At the ML-r²SCAN level, Sc2Mg2AgAuIn2 (P-4m2) shows a shear modulus of 34.1 GPa. According to ML-r²SCAN, K3ErSi3O10H2 (Pnma) has a shear modulus of 30.1 GPa. At the ML-PBEsol level, Mg6Ta2Zr (Amm2) shows a shear modulus of 31.5 GPa. According to ML-r²SCAN+rVV10, Cu3AsTe4 (Cm) has a shear modulus of 20.6 GPa. At the ML-PBEsol level, Ti2Hf3N6 (R-3m) shows a shear modulus of 116 GPa. According to ML-r²SCAN, Ac2Sb10As3S5O15 (P-42_1m) has a shear modulus of 22.5 GPa. According to ML-r²SCAN+U, mercury(II) molybdate (Cmcm) has a shear modulus of 12.4 GPa. According to ML-r²SCAN, MoHf2O6F2 (P-3m1) has a shear modulus of 46.1 GPa.